* GeO1.06N0.62 glass: an ML model of a learned potential volumetric mass density 3.87 g/cc
* Se62As17S16Sb5 glass: an ML model of a learned potential volumetric mass density 4.01 g/cc
* Si0.87Y0.13O1.13N0.53 glass: an ML model of a learned potential volumetric mass density 2.93 g/cc
* Y0.56Si0.44O1.25N0.31 glass: an ML model of a learned potential volumetric mass density 4.22 g/cc
* amorphous Si81Y19 oxynitride with 17% N: an ML model of a learned potential volumetric mass density 2.95 g/cc
* amorphous Ge13Sb20S67: an ML model of a learned potential volumetric mass density 3.24 g/cc
* Se76As14Ga10 glass: an ML model of a learned potential volumetric mass density 4.30 g/cc
* SiO2-Y2O3-Ta2O5 glass (molar ratio 76.5:20.4:3.1): an ML model of a learned potential volumetric mass density 3.52 g/cc
* amorphous Sb70Ti24Y6 oxide: an ML model of a learned potential volumetric mass density 4.46 g/cc
* Al0.51Si0.49O1.62N0.09 glass: an ML model of a learned potential volumetric mass density 2.56 g/cc
* Se58Sb29Ge13 glass: an ML model of a learned potential volumetric mass density 4.89 g/cc
* amorphous Ge45As18Se26Ga11: an ML model of a learned potential volumetric mass density 4.82 g/cc
* Si0.56Ti0.44O1.45N0.36 glass: an ML model of a learned potential volumetric mass density 3.09 g/cc
* amorphous Si73La14Ta13 oxide: an ML model of a learned potential volumetric mass density 3.42 g/cc
* Se71Al27As2 glass: an ML model of a learned potential volumetric mass density 3.82 g/cc
* Te85Si15 glass: an ML model of a learned potential volumetric mass density 5.14 g/cc
* Al2O3-SiO2-SrO glass (molar ratio 38.9:33.3:27.8): an ML model of a learned potential volumetric mass density 3.06 g/cc
* Y2O3-Ta2O5-SiO2 glass (molar ratio 61.6:17:21.4): an ML model of a learned potential volumetric mass density 5.49 g/cc
* amorphous Al47Si46Y7 oxide: an ML model of a learned potential volumetric mass density 2.69 g/cc
* Se75Ta25 glass: an ML model of a learned potential volumetric mass density 5.13 g/cc
* S68Si19Ge13 glass: an ML model of a learned potential volumetric mass density 1.85 g/cc
* SiO2-Al2O3-La2O3 glass (molar ratio 74.2:15.1:10.7): an ML model of a learned potential volumetric mass density 3.09 g/cc
* Ge54Se30Ga16 glass: an ML model of a learned potential volumetric mass density 4.79 g/cc
* amorphous Si13Sb9S10Se68: an ML model of a learned potential volumetric mass density 3.79 g/cc